Estimates, from a fitted model

# ML-estimated modulus of rigidity [GPa]; ML-estimated formation enthalpy per atom [eV/atom]; ML-estimated Young's modulus E [GPa]; ML-estimated modulus of compression [gigapascals]
Ca₅In₆: 22.5 -0.51 55 38.0
Cu₀.₉Mg₀.₁O: 34.0 -0.97 90 132
Zr₄Zn₂Cr₈Si₁₁: 109 -0.51 270 156
Hf0.92Ti0.08C0.98: 190 -1.08 440 242
Na₃Mn₃P₆Pb₂S₂₃: 15.1 -0.67 38 31.1
SrSm₂Ga₂S₇: 28.4 -1.79 73 59
Rh2F3: 30.2 -1.24 79 104
Co₃Ag₁₁: 34.1 0.18 100 108